Predictions of a model fitted to DFT for known or invented materials (not simulated directly).

With ML-r²SCAN with hybrid band edges, we obtain for the InSb/a-Mg0.7Hf0.3O1.3 interface (remark: a learned potential made the glass; this method failed a lab check) a ΔEc (barrier for electrons) of 3.14 eV. With ML-r²SCAN with hybrid band edges, we obtain for the Ge/a-Cr0.5Y0.5O1.07Ga0.46 interface (remark: a learned potential made the glass; this method failed a lab check) a ΔEc (barrier for electrons) of 1.78 eV. Calculations on tetragonal ULuTmO6 (space group P4/mmm) with ML-r²SCANh yield an electronic part of the relative permittivity (εel) of 4.79. Calculations on hexagonal BeZrGe (space group P63/mmc) with ML-r²SCAN (remark: without LO-TO splitting) yield a highest-frequency Γ mode without LO–TO splitting of 646 cm^-1. Calculations on orthorhombic Zn2MgS3 (space group Imm2) with ML-r²SCAN yield an electronic part of the relative permittivity (εel) of 4.80. With ML-r²SCAN+rVV10 with HSE06 band edges, we obtain for the orthorhombic NiGe(011)/orthorhombic TiP2S6(100) contact (remark: this method failed a lab check) an Ec − EF at the interface of 0.56 eV. With ML-r²SCAN+rVV10, we obtain for tetragonal Sr4P2O(101) on a hexagonal CdS(11-20) substrate (remark: this method failed a lab check) a separation work of 1.05 J m⁻². With ML-r²SCAN, we obtain for orthorhombic Rh3Cu8Mg9 (space group Amm2) a compression modulus of 92 GPa. With ML-r²SCAN+U, we obtain for monoclinic Cu10CaSrO12 (space group P21) a shear modulus of 44.0 GPa. Calculations on the (120) surface plane of tetragonal TaHf4C4N (space group I4/m) with ML-r²SCAN yield a surface energy γ of 1.87 J m⁻². With ML-r²SCAN+rVV10, we obtain for amorphous (SnO2)0.806(TiO2)0.173(Y2O3)0.02 (remark: a learned potential made the glass) a formation energy per atom of -2.07 eV atom⁻¹. With ML-r²SCAN, we obtain for trigonal Ce2H2SeS (space group P-3m1) a compression modulus of 72 GPa.